| compound | symmetry | case | functional | remark | result |
|---|---|---|---|---|---|
| V6C5 (0001)/BaO (100) junction | - | - | ML-r²SCAN+rVV10 | this method failed a lab check | work of separation 1.2 J/m² |
| LISe | Pna2_1, #33 | substitutional Ni on the Li site (Ni_{Li}) | ML-HSE06 hybrid DFT | further charges may be stable | transition level above valence band (+1/0) 1.6 eV |
| Ta6Cr5Co | P-6m2 | - | ML-r2SCAN meta-GGA | - | plasma frequency 3.4 eV |
| ruthenium metal | P6_3/mmc, #194 | dilute Cu solute | ML-r2SCAN meta-GGA | - | heat of solution from its element 0.9 eV |
| NbS3 | P21/c | Cl on S's site | ML-HSE06 hybrid DFT | further charges may be stable | transition level above valence band (0/-1) 0.7 eV |
| hexagonal La (0001)/cubic Pr2O3 (100) | - | - | ML-r²SCAN+rVV10 with HSE06 band edges | this method failed a lab check; 4f levels left out | electron barrier 0.7 eV |
| Ge18.3Ti7.3Te5Zr2.7O66.7 glass | - | - | ML-r2SCAN meta-GGA | a learned potential made the glass | static dielectric constant 11 |
| Cu3Ti on SiO2 | - | - | ML-r2SCAN meta-GGA | a learned potential made the glass; this method failed a lab check | effective work function 4.0 eV |
| MgCa2 | P63/mmc | (11-23) surface | ML-r2SCAN meta-GGA | - | surface energy 0.6 J/m2 |
| CuPdAs | F-43m | - | ML-HSE06 hybrid DFT | - | estimated band gap 0.0 eV |
| Ti dissolved in Mo at 750 K | - | - | ML-r2SCAN meta-GGA | - | free energy of segregation to grain boundaries -0.1 eV |
| BaMg(TeO3)2 | Pnma, #62 | - | ML-PBE0 | - | estimated band gap 5.2 eV |